Estimates, from a fitted model

For each compound: ML-estimated room-temperature thermal conductivity [W m⁻¹ K⁻¹]; ML-estimated highest zone-centre phonon frequency [cm⁻¹]; ML-estimated bulk modulus [gigapascals]; ML-estimated melting temperature T_m [kelvins]
AgFeOSe 2.60 528 56 1096
Br₅Cl₄NSW 0.76 928 10.7 363
GaO₂Tl 2.64 687 67 1217
Bi₂CdSe₄ (No. 227) 0.79 178 51 1076
Cu₈GeIr₂S₁₀ 1.80 399 89 1235
AsNiO₃ (No. 12) 5.4 834 101 1414
Ca₂IN (No. 166) 2.80 423 58 1663
ZnAg2GeSe4 0.59 273 51 1082
Al₂Li₁₀O₁₁Sr₃ 2.75 754 86 1595
Cd(HS)2 2.95 2685 18.7 694
LaNb3O9 1.69 913 150 1850
CrSb₂Sn₂ 6.0 219 60 874
Ge₂Mn₃S₆ 2.38 404 45.3 1207
NbTl2AgSe4 0.393 283 23.6 954
Ba₀.₅₃La₀.₀₀₁F₂.₄₇ (No. 225) 1.23 645 29.8 594